Estimated by a model fitted to DFT

ML-predicted r2SCAN+rVV10 run on cubic PbS (100) covered by tetragonal Sr4As2O (001) finished: work of separation W_sep = 0.77 J/m²
ML-predicted r2SCAN+rVV10 run on P21/m TaS3(10-2) on Im-3m Fe(111) finished: work of separation W_sep = 2.33 J/m²
ML-predicted r2SCAN+rVV10 run on monoclinic BiVO4 (010) covered by hcp Tl (10-10) (remark: this method failed a lab check: work of separation) finished: work of separation W_sep = 0.64 J/m²
ML-predicted r2SCAN+rVV10 run on TiO2 (101) (P42/mnm) covered by tetragonal Hf2Ge (112) (remark: this method failed a lab check: work of separation) finished: work of separation W_sep = 2.69 J/m²
ML-predicted r2SCAN+rVV10 run on R-3c Ga2O3(10-11) on R-3m RbSmO2(10-14) finished: work of separation W_sep = 1.35 J/m²
ML-predicted r2SCAN+rVV10 run on Pmmn RuB2(110) on R-3m RbTbSe2(0001) (remark: this method failed a lab check: work of separation) finished: work of separation W_sep = 0.54 J/m²
ML-predicted r2SCAN+rVV10 run on bcc Ta (111) covered by hexagonal Co (10-11) finished: work of separation W_sep = 4.43 J/m²
ML-predicted r2SCAN+rVV10 run on cubic LaRu2 (100) covered by α-Ti3AlC2 (0001) finished: work of separation W_sep = 3.92 J/m²
ML-predicted r2SCAN+rVV10 run on β-Mg2V2O7 (010) covered by orthorhombic GeAsSe (001) finished: work of separation W_sep = 0.25 J/m²
ML-predicted r2SCAN+rVV10 run on cubic ZrN (100) covered by tetragonal MoSi2 (001) finished: work of separation W_sep = 3.06 J/m²
ML-predicted r2SCAN+rVV10 run on P6222 NbSi2(10-10) on C2/m Sc2Si2O7(010) (remark: this method failed a lab check: work of separation) finished: work of separation W_sep = 1.75 J/m²
ML-predicted r2SCAN+rVV10 run on Pmc21 AlGaN2(100) [wurtzite (11-20)] on I-42d ZnGeP2(100) finished: work of separation W_sep = 1.71 J/m²